ML-r²SCAN predicts that Ba3Mg7Pd2 (R-3) has an imaginary part of the interband dielectric function at 3 eV of 6.3.